# Output of a DFT surrogate for materials that may not exist

[ML-r²SCAN+rVV10] melt-quenched amorphous 19.2Y2O3–35.8ZrO2–31.8SiO2–13.2Ta2O5 (mol%) (remark: a learned potential made the glass): formation energy per atom (E_form) = -3.42 eV atom⁻¹
[ML-r2SCAN] a-Hf64B36 (remark: a learned potential made the glass): formation energy per atom (E_form) = -0.30 eV atom⁻¹
[ML-r²SCAN+rVV10] melt-quenched amorphous 70.1TiO2–29.9B2O3 (mol%) (remark: a learned potential made the glass): formation energy per atom (E_form) = -2.94 eV atom⁻¹
[ML-r²SCAN+rVV10] amorphous Ti58Ta17Pb16Si9 oxide (remark: a learned potential made the glass): formation energy per atom (E_form) = -3.01 eV atom⁻¹
[ML-r2SCAN] amorphous Mn73Ta17Si10 (remark: a learned potential made the glass): formation energy per atom (E_form) = 0.10 eV atom⁻¹
[ML-r²SCAN+rVV10] melt-quenched amorphous Al32N35H20Mo13 (ρ = 2.020 g/cm³) (remark: a learned potential made the glass): formation energy per atom (E_form) = -1.07 eV atom⁻¹
[ML-r²SCAN+rVV10] melt-quenched amorphous 76.8WO3–8.1In2O3–15.1GeO2 (mol%) (remark: a learned potential made the glass): formation energy per atom (E_form) = -2.13 eV atom⁻¹
[ML-r²SCAN+rVV10] melt-quenched amorphous Y17Se59S24 (remark: a learned potential made the glass): formation energy per atom (E_form) = -0.55 eV atom⁻¹